Compound; Symmetry; Functional; Imaginary part of the dielectric constant at a wavelength of 633 nm
Y3LaIr4; P4/mmm; ML-r²SCAN; 11.1
Ti2CP; P63/mmc; ML-r²SCAN; 18.4
Sc6CoSb2; P-62m; ML-r²SCAN; 13.4
Nb3Ca2; P4/mmm; ML-r²SCAN; 16.9